Estimated by a model fitted to DFT

Compound; Symmetry; Case; Theory; Migration barrier [eV]
InP; F-43m; Ni migration by the interstitial mechanism, zinc-blende, charge 0; ML-predicted r2SCAN; 0.7
SiGe; F-43m; P migration by the interstitial mechanism, ordered zinc-blende, charge +3; ML-predicted r2SCAN; 1.35